monoclinic C12H9I2N3Pb (space group Cc, monoclinic) / ML-r2SCAN+rVV10 / formation enthalpy -0.03 eV per atom
rhombohedral C5O3Sc8 (space group R3m, rhombohedral) / ML-r2SCAN / predicted band gap 0.00 eV
C2H6AlBr3Se (space group Pbcm) / ML-HSE06 / predicted band gap 5.32 eV
orthorhombic ordered MnSb0.25P0.75 (space group Pmm2, orthorhombic) / ML-r2SCAN / shear modulus of elasticity 45.6 GPa